Estimates for ideal, clean interfaces

Task: estimate the ML-r²SCAN+rVV10 result for fcc copper(100) on a cubic magnesium selenide (100) substrate (remark: this method failed a lab check: work of separation).
Answer: work of interfacial separation 1.1 J m-2

Q: What does ML-r²SCAN+rVV10 give for trigonal SrMg$_2$Bi$_2$(0001) on a tetragonal KAgO(101) substrate?
A: The work of interfacial separation is 0.67 J m-2.

Task: estimate the ML-r²SCAN+rVV10 result for trigonal CaMg$_2$As$_2$(0001) on a cubic gallium antimonide (111)A substrate.
Answer: work of interfacial separation 0.87 J m-2

Q: What does ML-r²SCAN+rVV10 give for C2/m Ni3Sn4(100) on Pnma BaCO3(001) (remark: this method failed a lab check: work of separation)?
A: The work of interfacial separation is 0.89 J m-2.

Task: estimate the ML-r²SCAN+rVV10 result for tetragonal Ba$_2$ZnN$_2$(110) on an orthorhombic Ba$_2$ZnBi$_2$(110) substrate.
Answer: work of interfacial separation 0.58 J m-2

Task: estimate the ML-r²SCAN+rVV10 result for hexagonal thulium(0001) on a cubic magnesium stannide (111) substrate (remark: this method failed a lab check: work of separation).
Answer: work of interfacial separation 1.7 J m-2

Q: What does ML-r²SCAN+rVV10 give for cubic ScPt$_3$(111) on a CaCu5-type YCo$_5$(10$\bar{1}$0) substrate?
A: The work of interfacial separation is 3.62 J m-2.

Q: What does ML-r²SCAN+rVV10 give for MgCu2-type YNi$_2$(100) on a trigonal CaO$_2$H$_2$(0001) substrate (remark: this method failed a lab check: work of separation)?
A: The work of interfacial separation is 1.07 J m-2.

Q: What does ML-r²SCAN+rVV10 give for rhenium(0001) deposited on fluorite-structured thorium dioxide (110) (remark: this method failed a lab check: a work of adhesion's change between two substrates)?
A: The work of separation (WoS) is 1.29 J m-2.

Q: What does ML-r²SCAN+rVV10 give for P21/m HfSe3(001) on R-3m Bi2Te2S(0001)?
A: The work of interfacial separation is 0.31 J m-2.

Task: estimate the ML-r²SCAN+rVV10 result for rutile-type iridium oxide (100) on a cubic YZn(110) substrate.
Answer: work of interfacial separation 4.67 J m-2

Task: estimate the ML-r²SCAN+rVV10 result for thallium(0001) deposited on orthorhombic perovskite-structured lanthanum gallate (100) (remark: this method failed a lab check: a work of adhesion's change between two substrates).
Answer: work of separation (WoS) 0.62 J m-2

Q: What does ML-r²SCAN+rVV10 give for hexagonal scandium diboride (0001) on a scheelite-type CaZnF$_4$(101) substrate (remark: this method failed a lab check: work of separation)?
A: The work of interfacial separation is 2.95 J m-2.

Q: What does ML-r²SCAN+rVV10 give for C2/c Ba2ZnO3(001) on I-42d CdGeAs2(100)?
A: The work of interfacial separation is 1.13 J m-2.

Q: What does ML-r²SCAN+rVV10 give for R-3c Ga2O3(0001) on P3121 GeO2(10-10)?
A: The work of interfacial separation is 1.78 J m-2.

Q: What does ML-r²SCAN+rVV10 give for MgCu2-type ZrW$_2$(110) on a cubic Sc$_3$InN(110) substrate?
A: The work of interfacial separation is 3 J m-2.

Q: What does ML-r²SCAN+rVV10 give for F-43m BeTe(110) on Pm-3m SrTiO3(100)?
A: The work of interfacial separation is 0.73 J m-2.

Q: What does ML-r²SCAN+rVV10 give for cubic lead fluoride (111) on a zircon-type yttrium orthovanadate (100) substrate?
A: The work of interfacial separation is 0.9 J m-2.

Task: estimate the ML-r²SCAN+rVV10 result for hexagonal SrPd$_5$(10$\bar{1}$0) on a hexagonal lead iodide (0001) [4H polytype] substrate (remark: this method failed a lab check: work of separation).
Answer: work of interfacial separation 0.8 J m-2

Task: estimate the ML-r²SCAN+rVV10 result for D03-ordered triiron aluminide (110) on a cubic magnesium phosphide (110) substrate (remark: this method failed a lab check: work of separation).
Answer: work of interfacial separation 2 J m-2

Q: What does ML-r²SCAN+rVV10 give for cubic aluminum phosphide (111)A on a rhombohedral NaHoS$_2$(0001) substrate?
A: The work of interfacial separation is 0.81 J m-2.

Q: What does ML-r²SCAN+rVV10 give for orthorhombic AuSn$_4$(001) on a hexagonal nickel antimonide (10$\bar{1}$1) substrate?
A: The work of interfacial separation is 1.74 J m-2.

Task: estimate the ML-r²SCAN+rVV10 result for trigonal neodymium oxyselenide (0001) on a rhombohedral indium fluoride (0001) substrate.
Answer: work of interfacial separation 1.05 J m-2

Q: What does ML-r²SCAN+rVV10 give for hexagonal titanium(10$\bar{1}$0) on an ε-GaSe(0001) substrate (remark: this method failed a lab check: work of separation)?
A: The work of interfacial separation is 2.26 J m-2.